Machine-learned estimates follow: all values approximate what the named method would give, and none is a calculation or measurement. Some random noise has been added.

For an interstitial Co atom directly beside Br on the Si sublattice in SiGe, ordered as zinc blende (the real alloy is random), the ML-HSE06 binding energy (cost of moving the two defects far apart, all species neutral) is about 1.3 eV.
ML-HSE06 overall cluster binding energy (all species neutral, positive when more stable than the fully separated parts) for a vacancy decorated with three S and one Zn on adjacent substitutional sites in silicon: about 9.7 eV.
For the O_i defect and the Br_Si substitutional defect side by side in SiGe, ordered as zinc blende (the real alloy is random), we find the ML-HSE06 pair binding energy (energy of the isolated neutral defects minus that of the neutral pair) to be 0.66 eV.
What does ML-HSE06 give for the defect-defect binding energy of an interstitial Al atom and Fe at an interstitial site side by side in germanium (remark: all defects neutral)? 1.5 eV.
With ML-HSE06, the neutral-pair binding energy (positive when the pair is more stable than its separate neutral parts) for SiGe containing Hf substituting for Si and one vanadium atom in place of a host Si atom as nearest neighbours is about 0.6 eV.
The predicted binding energy (neutral pair relative to its separate neutral parts, positive if bound) for a single Ti interstitial immediately neighbouring an extra Li atom between lattice sites in germanium, using ML-HSE06, is 1.0 eV.
ML-HSE06 puts the neutral-interstitial binding energy for the defect in germanium made by adding a single Ta interstitial to a vacancy with three N on neighbouring lattice sites at 4.4 eV.
Within the ML-HSE06 approximation, the binding energy for a defect pair in germanium with an extra Nb atom between lattice sites next to interstitial S (remark: all defects neutral) takes the value 1.0 eV.
